Estimates, from a fitted model

# ML-estimated band gap [electron volts]; ML-estimated enthalpy of formation [eV/atom]; ML-estimated Debye temperature [kelvins]
Ba<sub>0.97</sub>Ca<sub>1.03</sub>BeWO<sub>6</sub> (space group I4/m) = 3.66 -2.98 400
Ba<sub>0.8</sub>Sr<sub>1.2</sub>ZnN<sub>2</sub> = 1.55 -0.63 280
Ca<sub>2.8</sub>Y<sub>1.2</sub>Bi<sub>3</sub> = 0.23 -1.01 200
Cl<sub>2</sub>O<sub>6</sub>Zn = 6.94 -0.42 270
BrCs<sub>2</sub>I<sub>5</sub>Pd = 1.15 -0.97 100
Al<sub>2</sub>Ga<sub>2</sub>LaN<sub>5</sub> = 3.62 -1.21 560
Ce<sub>2</sub>N<sub>2</sub>O = 1.81 -2.39 390
FNdTe = 1.56 -2.85 260
Ca<sub>2</sub>Cu<sub>3</sub>O<sub>9</sub>Pb<sub>2</sub> = 1.49 -1.52 370
In<sub>0.22</sub>Ga<sub>0.78</sub>N (space group F-43m) = 2.48 -0.55 550
Fe<sub>5</sub>Gd<sub>3</sub>HfO<sub>14</sub> = 1.98 -2.71 470
As<sub>2</sub>Cs<sub>2</sub>Se<sub>6</sub>Sn = 1.48 -0.65 150
K2Ti6Sn3O19 = 3.35 -2.78 490
Ba<sub>3</sub>Br<sub>3</sub>Sb<sub>2</sub>Tl = 1.04 -1.62 150
Ca3SbCl3 = 2.91 -2.17 290
Si0.13Ge0.87 = 0.83 -0.03 380
Cs<sub>2</sub>Ho<sub>2</sub>Se<sub>5</sub> = 1.94 -1.77 170
Ni<sub>0.05</sub>Co<sub>0.95</sub>Cl<sub>2</sub> = 3.75 -1.07 210
FTeTi = 0.94 -2.04 230
Al<sub>2</sub>K<sub>8</sub>O<sub>12</sub>SeW = 4.26 -2.28 300
Pb0.88Sn0.12S = 0.56 -0.50 200
WMo3S1.6O6.4 = 1.53 -1.84 420
Mg<sub>3</sub>OSe<sub>2</sub> = 4.20 -1.98 410
VO<sub>1.9</sub>Se<sub>0.1</sub> = 0.59 -2.43 540